Estimated by a model fitted to DFT

Task: estimate the estimated r2SCAN+rVV10 result for cubic HoTe(100)/hexagonal YGa2(10-11).
Answer: W_sep 1.2 J m-2

Q: What does estimated r2SCAN+rVV10 give for cubic RuSi(100)/rutile-type CoF2(100)?
A: The W_sep is 0.9 J m-2.

Q: What does estimated r2SCAN+rVV10 give for Pm-3m YAg(111) on P6/mmm LaGa2(0001)?
A: The W_sep is 2.5 J m-2.

Task: estimate the estimated r2SCAN+rVV10 result for body-centered cubic V(111)/tetragonal Nb5Te4(110).
Answer: W_sep 2.2 J m-2